# Neural-network predictions for real and hypothetical materials

In0.875Al0.125As0.375P0.625/GaP, coherently strained to (110)-oriented ZnSe0.3125Te0.6875; ML-HSE06+SOC (remark: this method failed a lab check); electron barrier from the first layer into the second -0.1 eV
Si(110)/Ta5B6 interface, with Ba segregated at the interface; ML-r2SCAN with HSE06 band edges (remark: this method failed a lab check); electron barrier 0.4 eV
orthorhombic Lu2ZrO5 (#63), Lu self-interstitial; ML-HSE (remark: further charges may be stable); transition level above valence band (+1/0) 5.3 eV
Ga in Ti at 600 K; ML-r²SCAN; free energy of segregation to grain boundaries -0.2 eV
Ag3PS4(110)/Si(111) junction; ML-r2SCAN+rVV10 (remark: this method failed a lab check); work of separation 1.4 J/m²
monoclinic Sc2Rh3O6H(OH) (#10); ML-HSE; predicted band gap 1.4 eV
triclinic Li8Ni3Ge4O15 (#1); ML-r2SCAN+U; predicted band gap 3.4 eV
rhombohedral Ba7V(LaO3)6 (#148); ML-r2SCAN and HSE06; electronic permittivity 3.8
Sr10(PO4)6Se (P-3); ML-r²SCAN; electron effective mass 0.6 electron masses
(110) tetragonal Fe5Co4 surface (#139); ML-RPBE; adsorption energy of CO by RPBE -1.4 eV
(201) orthorhombic RhPdSi2 surface (#51); ML-r²SCAN; work function 4.8 eV
In(001) contact to hexagonal Si3N4(10-10); ML-r2SCAN+rVV10 with HSE06 band edges (remark: this method failed a lab check); electron barrier 3.8 eV
interface between crystalline Ag3Cu and Al2O3; ML-r²SCAN (remark: a learned potential made the glass; this method failed a lab check); effective work function 4.4 eV
Nb on BeTe(001); ML-r²SCAN; interface energy 0.7 J/m²
triclinic AgGaCr2O8 (#2); ML-r²SCAN; electron effective mass 4 electron masses
(001) tetragonal Fe4Li3 surface (#139); ML-r²SCAN; adsorption energy of H2O by r2SCAN -0.6 eV
monolayer InSe on VSe2; ML-r2SCAN+rVV10; unrelaxed work of separation 0.2 J/m²
amorphous Ga18Na13W69; ML-r2SCAN+rVV10 (remark: a learned potential made the glass); formation energy 0.5 eV/atom
Cs7RbAl8Te16 (C2/c), Te and Al on each other's sites, charge: 0; ML-r2SCAN+rVV10; energy to exchange two nearby atoms 2.8 eV
monoclinic MnAlTl2As2Se7 (#9); ML-HSE06 with spin-orbit coupling where it matters; electron effective mass 1.1 electron masses
triclinic La2Sn2O5 (#2); ML-r²SCAN; electronic permittivity 5.3
orthorhombic SrZn2O3 (#71); ML-r²SCAN; mean lattice thermal conductivity with one isotope of each element at 300 K by the Boltzmann equation in r2SCAN 4 W/(m K)
triclinic La2Sn2Ge4O15 (#2); ML-HSE; electronic permittivity 3.4
Mn2Mo6Ru (P-3m1); ML-r²SCAN; plasma frequency 3.7 eV
Fe2Al5Ge3 (C2/m), Al migration by the vacancy mechanism, path: the easiest; ML-r2SCAN on a learned potential's paths; migration barrier 0.7 eV
In0.1875Al0.0625Ga0.75Sb/InSb0.375P0.625, coherently strained to (110)-oriented GaSb; ML-HSE06+SOC (remark: this method failed a lab check); hole barrier from the first layer into the second 0.5 eV
orthorhombic Mg2Pd3S8 (#55), Ga on the Pd site; ML-HSE (remark: further charges may be stable); transition level above valence band (+1/0) 0.4 eV
monoclinic Ba2PoO5 (#15); ML-r²SCAN; electron effective mass 0.7 electron masses
rhombohedral Ba6Ni5O15 (#155); ML-PBEsol+U; static dielectric constant 19
Mn5Ge (Cmmm), (111) surface; ML-r2SCAN+rVV10; work function 3.9 eV
Mo2N(001)/Cu(100) junction, lattice match 3; ML-r2SCAN+rVV10 (remark: this method failed a lab check); work of separation 3.0 J/m²
monoclinic La2O2(TeO4) (#15); ML-HSE; static dielectric constant 15